Estimated by a model fitted to DFT

Interstitial titanium diffusion in YOF (space group R-3m) (rhombohedral, charge +3) was studied in ML-HSE06, where its activation energy for migration equals 2.1 eV.

The +2 state of the Nb interstitial in ZnSe (space group F-43m) (zinc-blende) was studied in ML-r2SCAN, where its migration barrier equals 1.31 eV.